Estimates, from a fitted model

Columns: ML-estimated fundamental gap [eV]; ML-estimated electronic dielectric constant; ML-estimated atomic volume [Å³]; ML-estimated energy of formation [eV/at.]; ML-estimated bulk modulus B [GPa]
K3HoI6 (P-31c), 3.96, 3.20, 44, -1.7, 11.0
Rb6Tb2Hg3Br18, 2.94, 3.30, 35, -1.6, 17.4
CsPb2Cl3.7Br1.3, 4.19, 3.99, 31, -1.5, 15.8
Nb0.18Ti0.82S2 (P-3m1), 0.47, 16.2, 19.1, -1.4, 48.2
KDyCdSe3, 2.47, 5.4, 28, -1.5, 29.7
C2.94Zr0.06N4, 3.49, 3.21, 14.9, 0.42, 19.4
KPbCO3F, 4.37, 3.17, 16.2, -1.9, 39.0
Cl0.2I0.8, 1.40, 6.3, 41, -0.15, 7.5
CeS1.92Te0.08 (Pnma), 1.90, 7.8, 23, -2.1, 72
Zn2GaCuTe4, 1.50, 8.3, 27, -0.47, 49.2
ErH3, 2.55, 6.9, 9.2, -0.62, 90
Fe1.9Ni0.1SiO4, 3.28, 3.45, 10.8, -2.2, 142
Sc0.9Mn2NbIn0.1O6, 2.55, 4.79, 11.6, -2.8, 161
Eu2H3F, 1.84, 5.9, 14.1, -1.6, 43.2
CsPrO2, 3.97, 3.87, 20, -2.8, 72
FeH3, 2.78, 7.4, 5.7, 0.08, 107
TaAg0.6Cu2.4S4, 2.73, 5.3, 21, -0.68, 40.0
Sr2GeO4, 5.08, 3.23, 15.0, -2.9, 88
Cs2S3Ti (C2/c), 2.12, 4.38, 32, -1.6, 20.9
SrK2Nb2O7, 3.40, 4.06, 14.5, -2.9, 94
Na2Ga1.8In0.2SnS6, 2.71, 4.34, 25, -1.0, 24.4
K2CdSb(SeH)Se3, 2.13, 5.1, 28, -0.74, 17.7
RbPrS1.6Se0.4, 3.26, 4.66, 30, -2.1, 40.7
GdLa(CoS3)2, 0.82, 10.1, 19.1, -1.4, 76